Properties predicted by machine learning for materials that may not exist

ML-r2SCAN with HSE06's shift run on amorphous Si63Y22Al15 oxide (remark: a learned potential made the glass; this method failed a lab check) finished: estimated optical band gap Eg from the Tauc plot = 6.6 eV
ML-r2SCAN with HSE06's shift run on a-BaO–TiO2–SiO2 (67 mol% BaO, 23 mol% TiO2, 10 mol% SiO2) (remark: a learned potential made the glass; this method failed a lab check) finished: estimated optical band gap Eg from the Tauc plot = 4.6 eV
ML-r2SCAN with HSE06's shift run on amorphous Al73La27 oxide (remark: a learned potential made the glass; this method failed a lab check) finished: estimated optical band gap Eg from the Tauc plot = 6.1 eV
ML-r2SCAN with HSE06's shift run on a-Ag25Ga18Se18S39 (at.%) (remark: a learned potential made the glass; this method failed a lab check) finished: estimated optical band gap Eg from the Tauc plot = 1.4 eV
ML-r2SCAN with HSE06's shift run on a-Ge8Sb15Se77 (at.%) (remark: a learned potential made the glass; this method failed a lab check) finished: estimated optical band gap Eg from the Tauc plot = 1.4 eV
ML-r2SCAN with HSE06's shift run on a-Ga17Te51Se32 (at.%) (remark: a learned potential made the glass; this method failed a lab check) finished: estimated optical band gap Eg from the Tauc plot = 0.7 eV
ML-r2SCAN with HSE06's shift run on a-Al0.58Ge0.42O0.96N0.5 (remark: a learned potential made the glass; this method failed a lab check) finished: estimated optical band gap Eg from the Tauc plot = 4.0 eV
ML-r2SCAN with HSE06's shift run on a-P2O5–Y2O3–SiO2 (38.8 mol% P2O5, 33.6 mol% Y2O3, 27.6 mol% SiO2) (remark: a learned potential made the glass; this method failed a lab check) finished: estimated optical band gap Eg from the Tauc plot = 6.9 eV
ML-r2SCAN with HSE06's shift run on a-K44Si10S46 (at.%) (remark: a learned potential made the glass; this method failed a lab check) finished: estimated optical band gap Eg from the Tauc plot = 3.3 eV
ML-r2SCAN with HSE06's shift run on a-Ag43Si31Sb16Se10 (at.%) (remark: a learned potential made the glass; this method failed a lab check) finished: estimated optical band gap Eg from the Tauc plot = 0.7 eV
ML-r2SCAN with HSE06's shift run on a-SiO2–TiO2–La2O3–P2O5 (55.6 mol% SiO2, 37.4 mol% TiO2, 3.7 mol% La2O3, 3.2 mol% P2O5) (remark: a learned potential made the glass; this method failed a lab check) finished: estimated optical band gap Eg from the Tauc plot = 4.6 eV
ML-r2SCAN with HSE06's shift run on amorphous Zr68W32 oxide (remark: a learned potential made the glass; this method failed a lab check) finished: estimated optical band gap Eg from the Tauc plot = 4.2 eV
ML-r2SCAN with HSE06's shift run on a-Al0.54B0.46O0.91N0.39 (remark: a learned potential made the glass; this method failed a lab check) finished: estimated optical band gap Eg from the Tauc plot = 5.3 eV
ML-r2SCAN with HSE06's shift run on a-SiO2–Y2O3 (97.4 mol% SiO2, 2.6 mol% Y2O3) (remark: a learned potential made the glass; this method failed a lab check) finished: estimated optical band gap Eg from the Tauc plot = 7.1 eV
ML-r2SCAN with HSE06's shift run on amorphous In25Ge14Se61 (remark: a learned potential made the glass; this method failed a lab check) finished: estimated optical band gap Eg from the Tauc plot = 1.4 eV
ML-r2SCAN with HSE06's shift run on a-Bi2O3–PbO–SiO2 (33.3 mol% Bi2O3, 37.3 mol% PbO, 29.3 mol% SiO2) (remark: a learned potential made the glass; this method failed a lab check) finished: estimated optical band gap Eg from the Tauc plot = 3.4 eV
ML-r2SCAN with HSE06's shift run on a-Si0.89W0.11O1.53N0.38 (remark: a learned potential made the glass; this method failed a lab check) finished: estimated optical band gap Eg from the Tauc plot = 4.2 eV
ML-r2SCAN with HSE06's shift run on amorphous Ga48Zr23Ge11Si18 alloy (at.%) (remark: a learned potential made the glass; this method failed a lab check) finished: estimated optical band gap Eg from the Tauc plot = 2.1 eV
ML-r2SCAN with HSE06's shift run on amorphous Si53Ti47 oxide (remark: a learned potential made the glass; this method failed a lab check) finished: estimated optical band gap Eg from the Tauc plot = 4.6 eV
ML-r2SCAN with HSE06's shift run on a-Hf0.68Ba0.21Y0.11O1.33N0.27 (remark: a learned potential made the glass; this method failed a lab check) finished: estimated optical band gap Eg from the Tauc plot = 4.0 eV
ML-r2SCAN with HSE06's shift run on a-ZrO2–Y2O3–HfO2 (66.3 mol% ZrO2, 16.3 mol% Y2O3, 17.4 mol% HfO2) (remark: a learned potential made the glass; this method failed a lab check) finished: estimated optical band gap Eg from the Tauc plot = 5.2 eV
ML-r2SCAN with HSE06's shift run on a-Ge14As11Sb5Te70 (at.%) (remark: a learned potential made the glass; this method failed a lab check) finished: estimated optical band gap Eg from the Tauc plot = 0.6 eV
ML-r2SCAN with HSE06's shift run on a-Y2O3–SiO2–B2O3–Al2O3 (29.4 mol% Y2O3, 52.9 mol% SiO2, 10.3 mol% B2O3, 7.4 mol% Al2O3) (remark: a learned potential made the glass; this method failed a lab check) finished: estimated optical band gap Eg from the Tauc plot = 6.3 eV
ML-r2SCAN with HSE06's shift run on a-Bi63Si25S12 (at.%) (remark: a learned potential made the glass; this method failed a lab check) finished: estimated optical band gap Eg from the Tauc plot = 0.6 eV